These calculated values have been blurred a little, so none is exact

{"formula": "4H-silicon carbide", "sg": "P63mc", "case": "substitutional vanadium impurity at the Si site adjacent to interstitial F", "xc": "approximate HSE06", "binding energy of the complex for (vanadium(Si)–F(i))[2−] from vanadium(Si)[1−] + F(i)[1−] (energy released on pairing) [eV]": 0.35}
{"formula": "wurtzite GaN", "sg": "P63mc", "case": "P on the N sublattice adjacent to As occupying one N site", "xc": "approximate HSE06", "energy released by the reaction As_N(+1) + P_N(0) → As_N–P_N(+1) [eV]": 0.78}